Learned estimates of DFT results for known or invented materials (not first-principles results).

Cs5Ga5As2P3 [P-3m1, #164] by ML-r2SCAN+rVV10 → G 16.9 GPa